Predictions of a model fitted to DFT for materials that may not exist

ML-r2SCAN+rVV10 with HSE06 band edges run on V(110) on ZnO(11−20) (wurtzite structure) finished: electron barrier = -0.31 eV